Predictions of a model fitted to DFT for real and hypothetical materials (not calculations)

We ran ML-r2SCAN meta-GGA on CsPO2Cl2 [Pnma] and found that its r2SCAN gap without SOC is 5.51 eV.